According to ML-r2SCAN, amorphous Ta77B23 (remark: a learned potential made the glass; the modulus is about 15% above a fully relaxed glass's) has a Young modulus of 197 GPa. According to ML-r2SCAN+U+rVV10, the (10-110) surface of NiI2 [R-3m] has a γ_surf of 0.27 J/m^2. At the ML-r2SCAN level, CdCu2SiS4 [Pc] shows a ΔH_f of -0.64 eV atom⁻¹. According to ML-HSE06 with spin-orbit coupling where it matters, averaged at 300 K, over all directions, Zn4NaAsP2 [R-3m] has an average effective mass of holes with the HSE06 hybrid functional of 0.49 m_0. At the ML-r2SCAN+U and HSE06 level, Fe6Cu8Sr2O15 [C2/m] shows a static dielectric constant of 13.3. At the ML-r2SCAN+rVV10 level, the PtSiS (010) surface [Pbca] shows a γ_surf of 0.90 J/m^2. According to ML-r2SCAN and r2SCAN+rVV10, Ag3In2YCs6Cl18 [R-3m] has a static dielectric constant of 7.6. According to ML-HSE06, Y3AgI8 [R-3m] has an estimated bandgap energy of 1.00 eV. According to ML-r2SCAN+rVV10 with HSE06 band edges, N on Se's site in CdZnSe2 [Cm] (remark: further charges may be stable) has a (0/1−) CTL above the VBM of 0.06 eV. According to ML-r2SCAN+rVV10, amorphous Si6Te27Se67 (remark: a learned potential made the glass) has a Young modulus of 14.4 GPa. According to ML-r2SCAN, crystalline Nb3VN4 on an amorphous Al2O3 substrate (remark: a learned potential made the glass; this method failed a lab check) has an eWF of 3.54 eV. At the ML-r2SCAN+rVV10 level, amorphous 53.8ZrO2·44.7HfO2·1.5La2O3 (remark: a learned potential made the glass) shows a density of 7.28 g/cm^3. At the ML-r2SCAN level, Tl3GaCu8Pd9 [I4/mmm] shows a K_0 of 112 GPa. At the ML-r2SCAN level, Dy2(TeO3)2(TeO4)·2H2O [C2/c] (remark: 4f levels left out) shows an estimated bandgap energy of 4.14 eV. At the ML-r2SCAN+rVV10 with HSE06 band edges level, 1L-InSe/NiSi2 (110) (remark: this method failed a lab check) shows an n-SBH of 0.52 eV. At the ML-r2SCAN+U and HSE06 level, BaMg2Hg6B2MoO14 [P-1] shows an ε_∞ of 4.35. According to ML-r2SCAN+rVV10 with HSE06 band edges, monolayer GaS on Zn(10-10) (remark: this method failed a lab check) has an n-SBH of 0.74 eV. At the ML-r2SCAN on a learned potential's paths level, migration of the F vacancy in Pb5P3O12F [P6_3/m] (ion charge: -1, path: the easiest) shows a diffusion energy barrier of 0.63 eV. According to ML-r2SCAN, Hf3Tl on amorphous Al2O3 with 7 O/nm² between them (remark: a learned potential made the glass) has an unrelaxed interfacial separation energy per unit area of 2.64 J/m^2. According to ML-r2SCAN, Ta5Be6Sn4As5Ir18 [Fmm2] has an estimated bandgap energy of 0.00 eV. At the ML model of the study of adsorption in HSE06 (starting from r2SCAN's structures) level, the (01-12) surface of Tb2SeO [R3m] shows an adsorption energy E_ads of H at the HSE06 level of -1.09 eV. According to ML-r2SCAN with HSE06 band edges, the H_i defect in ZrInCuSe3 [Cmcm] (under the most favorable growth conditions for the defect) (remark: further charges may be stable) has a ΔH_f (E_F = E_VBM + E_g/2) of 1.46 eV. At the ML-r2SCAN with HSE06 band edges level, Br on Se's site in BiRuSe [P21/c] (in the growth that favours it most) (remark: further charges may be stable) shows a ΔH_f (E_F = E_VBM + E_g/2) of 1.36 eV. At the ML-RPBE level, the (10-10) surface of Cr2NiC [P63/mmc] shows an O adsorption energy (RPBE) of -0.70 eV.